Machine-learning estimates, not calculations

Formula  Symmetry  System  Method  Remark  Result
HfZrO4  Pc  complex of substitutional Mn on the Hf sublattice and Y at a Hf site, an ordered alloy  ML-predicted HSE06  shallow levels aren't counted  transition level above valence band (0/-1) 1.19 eV
wurtzite AlN  P63mc  Sn on Al's site next to interstitial Ni  ML-HSE06  shallow levels aren't counted  transition level above valence band (+1/-1) 4.29 eV
bixbyite Y2O3  -  nearest-neighbor pair of a niobium atom occupying an yttrium site and an Al_Y substitution  ML-estimated HSE06  shallow levels aren't counted  position of the +1/0 level above the VBM 4.19 eV
polar orthorhombic HfO2  -  Al at a Hf site paired with a Nb_Hf substitution  ML-predicted HSE06  shallow levels aren't counted  -2/-3 level, VBM-referenced 5.7 eV
2H-WSe2  P63/mmc  Al on W's site next to Cl on Se's site  ML-predicted HSE06  shallow levels aren't counted  transition level for 0/-1 relative to the VBM 0.12 eV
c-BN  -  Cr interstitial next to an extra, interstitial H atom  estimated HSE06  shallow levels aren't counted  +2/+1 level relative to the VBM 1.91 eV
cubic diamond (C)  -  Bi occupying one C site immediately neighbouring B on the C sublattice  ML-predicted HSE06  shallow levels aren't counted  ε(+1/0) referenced to the valence band edge 0.89 eV
CuAu-I ordered InGaAs2  -  Al_Ga-Mn_i complex, an ordered alloy  estimated HSE06  shallow levels aren't counted  ε(+2/+1) referenced to the valence band edge 0.25 eV
zinc-blende BAs  -  1NN complex of substitutional Ta on the B site with the Ta-on-B substitution  ML-HSE06  shallow levels aren't counted  ε(+3/+2) above the valence band maximum 0.08 eV
α-Al2O3  -  pair made of vanadium at an interstitial site and zirconium substituting for aluminum  surrogate HSE06 hybrid DFT  shallow levels aren't counted  (-/2-) charge transition level above the VBM 7.74 eV
germanium  -  Se on the Ge sublattice adjacent to a single Pd atom replacing Ge  ML-HSE06  shallow levels aren't counted  +2/+1 charge-state transition energy above the VBM 0.04 eV
β-Si3N4  -  substitutional Fe on the Si site and one C atom in an interstitial position on neighbouring sites  ML-predicted HSE06  shallow levels aren't counted  transition level above valence band (0/-1) 2.74 eV
ZB GaAs  -  Al on Ga's site next to a vacancy of Ga  ML-estimated HSE06  shallow levels aren't counted  (-1/-2) level measured from the valence band maximum 0.45 eV
monoclinic ZrO2  P21/c  W at a site normally held by Zr as a nearest neighbour of N at a site normally held by O  ML-predicted HSE06  shallow levels aren't counted  +6/+4 ionization level above the VBM 1.09 eV
wurtzite GaN  P63mc  interstitial Ga beside a missing N atom  surrogate HSE06  shallow levels aren't counted  transition level for +1/0 relative to the VBM 2.59 eV
zinc-blende AlAs  F-43m  Ga_Al-V_Al complex  ML-HSE06  shallow levels aren't counted  E(-2/-3) − E_VBM 1.43 eV
rutile GeO2  -  first-neighbour pair formed by a single Mn atom replacing Ge and substitutional Sb on the Ge site  ML-HSE06  shallow levels aren't counted  ε(+1/0) − E_V 2.05 eV
orthorhombic Si2N2O  -  nitrogen atom occupying a silicon site beside a barium atom occupying a silicon site  ML-HSE06  shallow levels aren't counted  location of ε(-2/-3) above the valence band edge 4.45 eV
β-Ga2O3  C2/m  1NN complex of a single I atom replacing O with a single Ni interstitial  ML-estimated HSE06  shallow levels aren't counted  thermodynamic charge transition level (+5/+3) from the valence band 0.14 eV
HfSiO4  I41/amd  first-neighbour pair formed by the V_O defect and Be at a site normally held by Hf  ML-predicted HSE06  shallow levels aren't counted  0/-2 level relative to the VBM 4.69 eV
zinc-blende GaP  F-43m  one Si atom in place of a host Ga atom directly beside W on the Ga sublattice  surrogate HSE06  shallow levels aren't counted  transition level above valence band (+2/+1) 1.12 eV
GaSb-I  -  F_Sb-H_i complex  ML-estimated HSE06  shallow levels aren't counted  (+1/-1) level measured from the valence band maximum 0.53 eV
α-quartz SiO2  -  single Br atom replacing O as a nearest neighbour of the I_O substitutional defect  surrogate HSE06  shallow levels aren't counted  transition level above valence band (0/-1) 6.97 eV
2H-MoS2  P63/mmc  Cl occupying one S site with one P atom in place of a host Mo atom as its nearest neighbour  surrogate HSE06  shallow levels aren't counted  0/-1 level, VBM-referenced 1.36 eV
bixbyite Sc2O3  -  N_O-Cr_i pair  ML-estimated HSE06  shallow levels aren't counted  (+2/+1) level measured from the valence band maximum 2.2 eV
4H-SiC  -  O on C's site next to interstitial Cr  estimated HSE06  shallow levels aren't counted  transition level above valence band (+1/0) 2.4 eV
fluorite CeO2  -  Al_Ce-Cl_O complex  estimated HSE06  shallow levels aren't counted  (+4/+2) level measured from the valence band maximum 0.64 eV
rock-salt MgO  -  substitutional N on the O site paired with the P_O substitutional defect at nearest-neighbour distance  surrogate HSE06  shallow levels aren't counted  thermodynamic charge transition level (-1/-2) from the valence band 3.56 eV
wurtzite ZnO  P63mc  C_O-Sn_Zn complex  ML-HSE06  shallow levels aren't counted  transition level above valence band (+1/0) 2.33 eV
c-In2O3  -  As on O's site next to S on O's site  surrogate HSE06  shallow levels aren't counted  +7/+5 thermodynamic level (from VBM) 0.51 eV
wurtzite BeO  P63mc  complex of a La atom occupying a Be site and Sc at a Be site  ML-predicted HSE06  shallow levels aren't counted  transition level above valence band (0/-1) 8.25 eV
fluorite CaF2  -  substitutional rhenium on the calcium sublattice beside iodine substituting for fluorine  surrogate HSE06  shallow levels aren't counted  transition level above valence band (0/-1) 7.9 eV